Estimates for ideal, clean interfaces

cubic V3Ge(111)/rhombohedral RbLuS2(0001) stack by surrogate r2SCAN+rVV10 (remark: this method failed a lab check: work of separation) → work of separation (WoS) 0.34 J/m^2